Neural-network predictions (not calculations):

With ML-r²SCAN, we obtain for Ir at infinite dilution in fcc zinc a heat of solution from its element of -0.64 eV. With ML-r²SCAN, we obtain for V at infinite dilution in bcc calcium a heat of solution from its element of 1.24 eV. Calculations on Ru at infinite dilution in fcc gallium with ML-r²SCAN yield a heat of solution from its element of -0.64 eV. With ML-r²SCAN, we obtain for a dilute Ca solute in Zr (Im-3m) a heat of solution from its element of 1.08 eV. With ML-r2SCAN+rVV10, we obtain for Ru at infinite dilution in arsenic (No. 166) a heat of solution from its element of 0.83 eV. Calculations on Ag at infinite dilution in hafnium (No. 194) with ML-r²SCAN yield a heat of solution from its element of 0.45 eV. Calculations on Ti at infinite dilution in ruthenium (No. 194) with ML-r²SCAN yield a heat of solution from its element of -1.09 eV. Calculations on Mn at infinite dilution in antimony (No. 166) with ML-r2SCAN+rVV10 yield a heat of solution from its element of 0.63 eV. With ML-r²SCAN, we obtain for a dilute Pt solute in Sn (P63/mmc) a heat of solution from its element of -0.09 eV. Calculations on Pt at infinite dilution in gold (No. 194) with ML-r²SCAN yield a heat of solution from its element of 0.13 eV.